Values estimated by a neural network for real and hypothetical materials (not calculations).

compound	symmetry	system	theory	remark	result
a-SiO2/a-HfO2 heterostructure with a ternary oxide interlayer of 75 cation% Al and 25 cation% Mg	-	-	ML-r2SCAN	a learned potential made the glass; this method failed a lab check; the HfO2 is largely crystalline	Vt shift 0.013 V
melt-quenched amorphous Zr0.67Y0.26Si0.07O1.87	-	-	ML-r²SCAN+rVV10	a learned potential made the glass	formation energy -3.68 eV/atom
niobium(110)/zinc gallate (100) interface, fit 2	-	-	ML-r²SCAN+rVV10 with HSE06 band edges	this method failed a lab check	electron barrier height 0.37 eV
WRe6Ir	P-6m2	(20-21) surface	ML-r2SCAN	-	vacuum work function 4.84 eV